Estimates from a network trained on simulations for real and hypothetical materials.

When Ti2Zn2NiMoIr3 [R3m] is calculated with ML-r2SCAN, the plasma frequency is 2.5 eV. We ran ML-r2SCAN on tetragonal palladium germanide Pd8Ge [#139] and found that its plasma frequency is 5.1 eV. We ran ML-r2SCAN on Hf4Sc5Co2B2N9 [P4/nmm] and found that its plasma frequency is 3.4 eV. When tetragonal platinum indium antimonide Pt9InSb2 [#123] is calculated with ML-r2SCAN, the plasma frequency is 2.6 eV. We ran ML-r2SCAN on orthorhombic Sc-Rh-Ga compound ScRhGa2 [#63] and found that its plasma frequency is 4.9 eV. When monoclinic BaSbIr [#12] is calculated with ML-r²SCAN+rVV10, the plasma frequency is 2.4 eV. When KNiTc2O8 [C2/m] is calculated with ML-r²SCAN+U+rVV10, the plasma frequency is 0.8 eV. When W2FeP9 [P4/mmm] is calculated with ML-r2SCAN, the plasma frequency is 2.2 eV. When tetragonal In-Cu-Ag compound InCuAg2 [#139] is calculated with ML-r2SCAN, the plasma frequency is 8.3 eV. When trigonal Sc-Ru-Co compound Sc3Ru2Co [#164] is calculated with ML-r2SCAN, the plasma frequency is 4.9 eV. When monoclinic Cu2Ge2As3P [#5] is calculated with ML-r2SCAN, the plasma energy in r2SCAN is 4.0 eV. We ran ML-r2SCAN on orthorhombic Np-Al compound NpAl4 [#74] and found that its plasma frequency is 2.5 eV.